Learned estimates of DFT results for possibly hypothetical materials.

Li2ZrWO6 (R3) / ML-HSE / estimated VBM–CBM gap 4.7 eV